ML estimates:

Crystal, Symmetry, Functional, Result
Rb3TeO3F3, R3, ML-r2SCAN, hole mass 35 m_e
Ga2HgO2Te2, C2, ML-r2SCAN+rVV10, hole mass 0.54 m_e
C7H3Br2NO, P-1, ML-r2SCAN+rVV10, hole mass 4.6 m_e
MoSn2O6, P-1, ML-r2SCAN+U, hole mass 2.82 m_e
Sr2P2H4PbC2O11, Pm, ML-r2SCAN+rVV10, hole mass 3.3 m_e
FeLi2Cs2O4, P-1, ML-r2SCAN+U, hole mass 13.1 m_e
LiPr2OsO6, P1, ML-r2SCAN, hole mass 6.8 m_e
Na3Rb3Cs2Se4, P1, ML-r2SCAN+rVV10, hole mass 3.8 m_e
CeMnCl6, P42nm, ML-r2SCAN+U+rVV10, hole mass 3.9 m_e
ScRbTeS, R-3m, ML-r2SCAN, hole mass 0.56 m_e
VMg2Br6, P-31m, ML-r2SCAN+U+rVV10, hole mass 11.6 m_e
Fr2MnCo2CuBr10, Cm, ML-r2SCAN+U+rVV10, hole mass 2.41 m_e
YAgK2Cl6, P21/c, ML-r2SCAN+rVV10, hole mass 2.43 m_e
Rb5CsB2As2P2, C2/c, ML-r2SCAN+rVV10, hole mass 2.76 m_e
PrHIF, R-3m, ML-r2SCAN+rVV10, hole mass 1.57 m_e
AlTlSiS4, Pnma, ML-r2SCAN+rVV10, hole mass 1.59 m_e
Sr3As6Pt3S5O10, Pnma, ML-r2SCAN+rVV10, hole mass 2.24 m_e
ZrCdBi2O6, R3, ML-r2SCAN, hole mass 4.0 m_e
TiSm2BaN4, Cmcm, ML-r2SCAN, hole mass 1.24 m_e
Ti7Mg8HfN16, P63/mmc, "ML-r2SCAN, averaged at 300 K, over all directions", mean hole mass 0.71 mₑ
Cr4SeS5, Iba2, ML-r2SCAN, hole mass 1.16 m_e
C2AS, P212121, ML-r2SCAN, hole mass 10.4 m_e
HfK2I4Cl2, C2/m, ML-r2SCAN+rVV10, hole mass 0.95 m_e
TlCdCl2F, P21/m, ML-r2SCAN+rVV10, hole mass 1.93 m_e